Estimated by a model fitted to DFT

When Mg(0001)/TaSi2(0001) is calculated with surrogate r2SCAN+rVV10, the work of separation (WoS) is 2.14 J/m². When Ta(110)/PtSn2(110) is calculated with surrogate r2SCAN+rVV10, the work of separation (WoS) is 3.42 J/m². When Ru-ended RuSi(111) (caesium chloride structure) with a La(111) overlayer is calculated with surrogate r2SCAN+rVV10 (remark: this method has passed no lab check, and failed one on pairs that react), the interfacial cleavage energy is 3.63 J/m². We ran surrogate r2SCAN+rVV10 on Pnma PtSi(011) on Pm-3m Po(100) and found that its work of separation (WoS) is 1.08 J/m². When Pm-3n Nb3Pt(110) on Fd-3m ZrMo2(110) is calculated with surrogate r2SCAN+rVV10, the work of separation (WoS) is 5.63 J/m². We ran surrogate r2SCAN+rVV10 on YB12(111)/ScAs(100) and found that its work of separation (WoS) is 2.22 J/m². We ran surrogate r2SCAN+rVV10 on CoGa(111)/Zr2InN(0001) and found that its work of separation (WoS) is 4.66 J/m². When Ta5B6(010)/GeS(100) is calculated with surrogate r2SCAN+rVV10 (remark: this method failed a lab check: work of separation), the work of separation (WoS) is 1.23 J/m².